Surrogate-model predictions

MgCu2(110) (Fd-3m) deposited on Mo3Al2C(110) (P4132) was studied in estimated r²SCAN+rVV10, where its interface separation energy equals 3.68 J/m2.
NbGa3(001) (I4/mmm) deposited on SrZrO3(010) (Pnma) was studied in estimated r²SCAN+rVV10 (remark: this method failed a lab check: work of separation), where its interface separation energy equals 1.28 J/m2.
CoSi2(110) (Fm-3m) deposited on ZrO2(001) (P42/nmc) was studied in estimated r²SCAN+rVV10 (remark: this method failed a lab check: work of separation), where its interface separation energy equals 1.46 J/m2.
Rh(111) deposited on MoSi2(110) (molybdenum disilicide type) was studied in estimated r²SCAN+rVV10 (remark: this method has passed no lab check, and failed one on pairs that react), where its work of interfacial separation per unit area equals 4.76 J/m2.
Within estimated r²SCAN+rVV10, LiGa(110) (Fd-3m) deposited on PdP2O6(010) (Pmna) (remark: this method failed a lab check: work of separation) is found to have an interface separation energy of 1.43 J/m2.
Within estimated r²SCAN+rVV10, Ta2N(11-2-1) (P-31m) deposited on BaZrO3(110) (Pm-3m) (remark: this method failed a lab check: work of separation) is found to have an interface separation energy of 1.88 J/m2.
Within estimated r²SCAN+rVV10, SrIn2P2(0001) (P63/mmc) deposited on CuGaO2(01-12) (R-3m) is found to have an interface separation energy of 1.03 J/m2.
Within estimated r²SCAN+rVV10, TaN(100) (Fm-3m) deposited on LuN(100) (Fm-3m) (remark: this method failed a lab check: work of separation) is found to have an interface separation energy of 1.29 J/m2.
HfSiS(001) (P4/nmm) deposited on NdTe(100) (Fm-3m) was studied in estimated r²SCAN+rVV10, where its interface separation energy equals 0.72 J/m2.
Mo(110) (Im-3m) deposited on ZnGeAs2(110) (I-42d) was studied in estimated r²SCAN+rVV10 (remark: this method failed a lab check: work of separation), where its interface separation energy equals 2.88 J/m2.
Within estimated r²SCAN+rVV10, Nd(0001) (P63/mmc) deposited on YCu5(0001) (P6/mmm) is found to have an interface separation energy of 2.55 J/m2.
Ir(001) deposited on TiO2(001) (anatase structure) was studied in estimated r²SCAN+rVV10 (remark: this method failed a lab check: a work of adhesion's change between two substrates), where its work of interfacial separation per unit area equals 1.77 J/m2.
Within estimated r²SCAN+rVV10, Pm-3n W(100) on P-3m1 CaMg2N2(10-11) (remark: this method failed a lab check: work of separation) is found to have an interface separation energy of 2.54 J/m2.
Within estimated r²SCAN+rVV10, Pt(001) deposited on N-terminated TaN(0001) (tungsten carbide structure) (remark: this method has passed no lab check, and failed one on pairs that react) is found to have a work of interfacial separation per unit area of 2.77 J/m2.
Pm-3m FeNi3(111) on Pm-3m VTc(111) was studied in estimated r²SCAN+rVV10, where its interface separation energy equals 4.63 J/m2.
Within estimated r²SCAN+rVV10, Ti2InN(0001) (P63/mmc) deposited on GeTe(11-20) (R3m) (remark: this method failed a lab check: work of separation) is found to have an interface separation energy of 2.82 J/m2.
Within estimated r²SCAN+rVV10, KCl(110) (Fm-3m) deposited on Sr3V2O8(01-12) (R-3m) is found to have an interface separation energy of 0.46 J/m2.
Sr2Sn(001) (Pnma) deposited on CsPbBr3(100) (Pm-3m) was studied in estimated r²SCAN+rVV10, where its interface separation energy equals 1.1 J/m2.
Within estimated r²SCAN+rVV10, IrO2(100) (P42/mnm) deposited on MoS2(0001) (R3m) (remark: this method failed a lab check: work of separation) is found to have an interface separation energy of 0.43 J/m2.
Within estimated r²SCAN+rVV10, TaN(10-10) (P-6m2) deposited on TaO2(100) (P42/mnm) is found to have an interface separation energy of 2.14 J/m2.
AlF3(10-14) (R-3c) deposited on K2Se(110) (Fm-3m) was studied in estimated r²SCAN+rVV10, where its interface separation energy equals 0.65 J/m2.
Within estimated r²SCAN+rVV10, RbAu(110) (Pm-3m) deposited on GaAs(110) (F-43m) is found to have an interface separation energy of 0.67 J/m2.
Zr3AlN(021) (Cmcm) deposited on YZn(110) (Pm-3m) was studied in estimated r²SCAN+rVV10, where its interface separation energy equals 2.78 J/m2.
Nb3Au(111) (Pm-3n) deposited on TaMoN(001) (P4/nmm) was studied in estimated r²SCAN+rVV10, where its interface separation energy equals 2.55 J/m2.
Within estimated r²SCAN+rVV10, P4/nmm SmSF(001) on P63/mmc BaAgP(10-10) is found to have an interface separation energy of 0.6 J/m2.
PbClF(001) (P4/nmm) deposited on CsF(100) (Fm-3m) was studied in estimated r²SCAN+rVV10, where its interface separation energy equals 0.24 J/m2.
LiBr(110) (Fm-3m) deposited on Cu3NbSe4(110) (P-43m) was studied in estimated r²SCAN+rVV10, where its interface separation energy equals 0.58 J/m2.
Within estimated r²SCAN+rVV10, Pt(111) (Fm-3m) deposited on NdSe2(10-2) (P21/c) (remark: this method failed a lab check: work of separation) is found to have an interface separation energy of 2.13 J/m2.
Cr3C2(001) (Pnma) deposited on Nb3Au(110) (Pm-3n) was studied in estimated r²SCAN+rVV10, where its interface separation energy equals 4.71 J/m2.
Within estimated r²SCAN+rVV10, Fd-3m LaPt2(100) on Pnma Ru2Si(001) is found to have an interface separation energy of 3.11 J/m2.
Within estimated r²SCAN+rVV10, Ag(110) (Fm-3m) deposited on GaSb(110) (F-43m) (remark: this method failed a lab check: work of separation) is found to have an interface separation energy of 1.11 J/m2.
Within estimated r²SCAN+rVV10, Fd-3m NdMg2(111) on Fd-3m YPt2(110) is found to have an interface separation energy of 3.06 J/m2.